Learned estimates of DFT results for possibly hypothetical materials

We ran ML-r2SCAN meta-GGA on intermetallic Ca5Rh2Pd in No. 140 and found that its cohesive energy E_c including the spin-orbit interaction is 3.53 eV per atom.